# Surrogate-model predictions for known or invented materials

chalcopyrite MgSnSb2, Sb-site Te / ML-hybrid DFT (HSE06) (remark: further charges may be stable) / ε(0/+) − E_v 0.86 eV
amorphous Mo78Si16Zn6 oxide / ML-DFT (r2SCAN) (remark: a learned potential made the glass) / low-frequency dielectric constant 10.7
monoclinic Na6Li22CdP10 (C2/m, monoclinic) / ML-r2SCAN+rVV10 / heat of formation -0.72 eV per atom
Cr(110)/NaCl(110) / ML-r2SCAN+rVV10 with HSE06 band edges / Schottky barrier Φ_n 1.68 eV
Fm-3m TiN(100) on I-42m Zr3GeO8(001) / ML-r2SCAN+rVV10 with HSE06 band edges (remark: this method failed a lab check) / Schottky barrier Φ_n 1.19 eV
SiO2–Ni3Ir interface / ML-DFT (r2SCAN) (remark: a learned potential made the glass) / work of separation W_sep without relaxation 0.81 J m-2
orthorhombic PdTa2O7 (Pnma, orthorhombic), Ta-site Ca / an ML model of the study of a defect (r2SCAN+rVV10, against HSE06's band edges, with one trapped carrier's self-interaction removed) (remark: further charges may be stable) / ΔH_f of the defect at E_F = E_VBM + E_g/2 in its most favorable growth limit 4.24 eV
monoclinic C2H8Li2N8O8 (C2/c, monoclinic) / ML-r2SCAN+rVV10 / hole eff. mass 9.0 m_0
interface of In0.0625Al0.3125Ga0.625As0.25P0.75 with In0.4375Al0.5625As0.8125Sb0.1875 on a (001) InP substrate / ML-HSE06+SOC (remark: this method failed a lab check) / hole barrier from In0.0625Al0.3125Ga0.625As0.25P0.75 into In0.4375Al0.5625As0.8125Sb0.1875 -0.13 eV
amorphous Sn0.59Ta0.32Zn0.09O2.07 / ML-DFT (r2SCAN) (remark: a learned potential made the glass) / low-frequency dielectric constant 15.8
amorphous Ge47Si18Te35 / ML-r2SCAN with HSE06's shift (remark: a learned potential made the glass; this method failed a lab check) / predicted Tauc gap 0.54 eV
trigonal BaCoIO6 (P312, trigonal) / ML-DFT (r2SCAN) / hole eff. mass 13.1 m_0
tetragonal Ni2RhCuN (P4/mmm, tetragonal) / ML-DFT (r2SCAN) / electron-phonon resistivity at 300 K 31.6 μΩ·cm
rhombohedral Rb2SiF6 (10-11) surface (R-3m, rhombohedral) / ML-DFT (r2SCAN) / IP 7.73 eV
tetragonal Au4Si7 (104) surface (P-4c2, tetragonal) / ML-DFT (r2SCAN) / surface formation energy 0.84 J m-2
orthorhombic Sc8Ni2Cd (Immm, orthorhombic) / ML-DFT (r2SCAN) / unscreened plasma frequency 1.84 eV